Predictions of a model fitted to DFT for real and hypothetical materials (not calculations):

With an ML model of the study of adsorption in HSE06 (starting from r2SCAN's structures), we obtain for Th2UPa3Si2C4 (110) (Cmmm) a ΔE_ads(NH3) at the HSE06 level of -0.96 eV.
With ML-DFT-r2SCAN, we obtain for Sr solute in Cu at 850 K a free energy of grain boundary segregation of -1.93 eV.